Crystal; Symmetry; Case; Functional; Remark; Result
Ba2 P2 Pt4 W1; Pmmn, #59; -; ML-r²SCAN; -; estimated band gap 0.00 eV
C1 Sb1 Ti3; Cmcm, #63; -; ML-r²SCAN; -; estimated band gap 0.00 eV
Ga6 In5 Lu2 P13; Cm, #8; -; ML-HSE; -; high-frequency dielectric constant ε∞ 9.2
amorphous arsenic-antimony-selenium (52 at.% As, 22 at.% Sb and 26 at.% Se); -; -; ML-r2SCAN+rVV10; a learned potential made the glass; formation energy 0.03 eV per atom
Lu2 Mo1 O6; P2/c, #13; -; ML-r²SCAN; -; static dielectric constant ε0 21.5
interface of InAs with In₀.₁₈₇₅Al₀.₅Ga₀.₃₁₂₅P₀.₁₈₇₅Sb₀.₈₁₂₅ on a (001) InP substrate; -; -; ML-HSE06+SOC; this method failed a lab check; conduction band step from InAs to In₀.₁₈₇₅Al₀.₅Ga₀.₃₁₂₅P₀.₁₈₇₅Sb₀.₈₁₂₅ 1.12 eV
F5 Fe3 O2; P2₁/c, #14; -; ML-r2SCAN+U; -; effective mass of electrons 22.1 m₀
Ca1 Te2 Zn1; P3m1, #156; V_Ca, in the growth that favours it most; ML-r2SCAN+rVV10 with HSE06 band edges; further charges may be stable; defect formation enthalpy with the Fermi energy at midgap 0.57 eV
interface between In (101) and KBr (110); -; -; ML-r2SCAN+rVV10 with HSE06 band edges; -; electron injection barrier 2.18 eV
H₁₈Pb₂WC₁₅O₁₄; C2/m, #12; -; ML-r²SCAN; -; effective mass of electrons 6.1 m₀
Co1 O6 Ru2; Cmmm, #65; -; ML-HSE; -; estimated band gap 0.25 eV
PbTiO3/LaScO3 on BiInO3(001); -; -; an ML model of a dielectric-dependent hybrid+SOC; this method failed a lab check; valence band step from LaScO₃ to PbTiO₃ 1.05 eV
Sc2Sb on AlGaN2(000-1); -; -; ML-r2SCAN with HSE06 band edges; this method failed a lab check; electron injection barrier 1.27 eV
C₄H₁₁AlBTeTi₂; P-1, #2; -; ML-r2SCAN+rVV10; -; effective mass of electrons 6.8 m₀
Cl1 Hg1 Ho3 In1 O10 Pb2; P-1, #2; -; ML-r2SCAN+rVV10; without LO-TO splitting; top zone-centre optical mode 662 cm⁻¹
interface between Re (0001) and BeAl₂O₄ (101); -; -; ML-r2SCAN+rVV10 with HSE06 band edges; -; electron injection barrier 4.55 eV
Co2 Ge2 La1; I4/mmm, #139; -; ML-r²SCAN; -; plasma energy 3.25 eV
Ga7 N8 Y1; Cm, #8; Cr_Ga; ML-HSE; further charges may be stable; acceptor level (-/0) above Ev 2.80 eV
CaCuNiTe3; Pmm2; -; ML-r²SCAN; -; bulk modulus B 39.0 GPa
GaAlP2; P-4m2; Co on Al's site, in the growth that favours it most; ML-r2SCAN with HSE06 band edges; further charges may be stable; defect formation enthalpy with the Fermi energy at midgap 1.34 eV
Al (111)/Ba₂NF (10-14); -; -; ML-r2SCAN+rVV10; this method failed a lab check; work of interfacial separation 1.26 J m⁻²
LiInAlSbO6; Pna21; -; ML-r2SCAN+rVV10; -; formation energy from the elements -2.25 eV per atom
Cu1 H1 O5 Si2; P-1, #2; (10-1) surface plane; ML-r2SCAN+U+rVV10; -; surface formation energy 0.46 J m⁻²
CdTi2O5; Cmcm; -; ML-r²SCAN; -; static dielectric constant ε0 20.5